amorphous 80.2MgO·19.8In2O3 by ML-r²SCAN+rVV10 (remark: a learned potential made the glass) → mean bond distance 2.078 angstrom
amorphous Zr44Ta41Y15 oxide by ML-r²SCAN+rVV10 (remark: a learned potential made the glass) → mean bond distance 2.105 angstrom
tetragonal BiInCo2Nb2 (space group I-42d) by ML-r2SCAN → mean atomic volume 17.9 Å3/atom
triclinic U3SrO10 (space group P-1) by ML-r²SCAN+U and HSE06 → electronic dipole polarizability 27.2 Å³ per formula unit